Output of a DFT surrogate for real and hypothetical materials (not calculations):

[ML-DFT-r2SCAN] BeGa2GeN4 (space group P3m1, trigonal): G-modulus = 121 GPa
[ML-r2SCAN+U] Ba2ScPuO6 (space group Fm-3m, cubic): G-modulus = 78 GPa
[ML-r2SCAN+rVV10] KGaGeSe4 (space group Pnnm, orthorhombic): G-modulus = 11.1 GPa
[ML-DFT-r2SCAN] TaNb2Mn8Mg (space group P3m1, trigonal): G-modulus = 88 GPa
[ML-r2SCAN+rVV10] Na2InSe3 (space group Cc, monoclinic): G-modulus = 8.1 GPa
[ML-DFT-r2SCAN] Hf9In2Fe10Pt8Rh2 (space group R-3m, rhombohedral): G-modulus = 67 GPa
[ML-DFT-r2SCAN] AuScO3 (space group Cmmm, orthorhombic): G-modulus = 54 GPa
[ML-r2SCAN+rVV10] FeGa6Ge4S12 (space group I-43m, cubic): G-modulus = 28.2 GPa
[ML-DFT-r2SCAN] Zr3Nb2InGe3 (space group P63/mcm, hexagonal): G-modulus = 84 GPa
[ML-r2SCAN+rVV10] SrYAuTe3 (space group Cmcm, orthorhombic): G-modulus = 17.2 GPa
[ML-DFT-r2SCAN] TiVN2 (space group R-3m, rhombohedral): G-modulus = 192 GPa
[ML-DFT-PBEsol] Ti4ReZn3 (space group Pmmm, orthorhombic): G-modulus = 63 GPa
[ML-DFT-r2SCAN] Sr7Ir5 (space group Cmmm): G-modulus = 20.5 GPa
[ML-DFT-r2SCAN] Ta9O21(PO4) (space group C2, monoclinic): G-modulus = 85 GPa
[ML-DFT-r2SCAN] WCu2 (space group P6/mmm, hexagonal): G-modulus = 102 GPa
[ML-DFT-r2SCAN] LuYGa6 (space group P63/mmc, hexagonal): G-modulus = 43.7 GPa